Surrogate-model predictions

P63/mmc InGaO3(0001) on Fm-3m K2PdCl6(111)
functional: surrogate r²SCAN+rVV10
work of separation: 0.42 J/m²